## LaMn4Sn6 (I-42m)
ML-r²SCAN results
density of states at the Fermi level: 0.551 per eV per atom

## Cu₇Bi₂Ba₄O₁₅ (Cmmm)
ML-r²SCAN results
density of states at the Fermi level: 0.132 per eV per atom

## Ru₃CaO₄ (Pm-3n)
ML-r²SCAN results
density of states at the Fermi level: 0.457 per eV per atom

## Al₂InGaY₄ (R-3m)
ML-r²SCAN results
density of states at the Fermi level: 0.336 per eV per atom

## Ga₃Al₇Nb₂Zr₅Ba₃ (I4mm)
ML-r²SCAN results
density of states at the Fermi level: 0.617 per eV per atom

## GaAu₆Mg₅ (Immm)
ML-r²SCAN results
density of states at the Fermi level: 0.257 per eV per atom

## Y₆TeO₂N₃ (C2/m)
ML-r²SCAN results
density of states at the Fermi level: 0.273 per eV per atom

## Ba6LaIn2Rh2 (C2/m)
ML-r²SCAN results
density of states at the Fermi level: 0.712 per eV per atom

## La₆OS₂ (C2/m)
ML-r²SCAN results
density of states at the Fermi level: 0.72 per eV per atom

## Zn₂RuHf₃ (P4/mmm)
ML-r²SCAN results
density of states at the Fermi level: 0.204 per eV per atom

## AuPt₂Ti (P4/mmm)
ML-r²SCAN results
density of states at the Fermi level: 0.643 per eV per atom

## Ta₂GeSi (P6₃/mmc)
ML-r²SCAN results
density of states at the Fermi level: 0.270 per eV per atom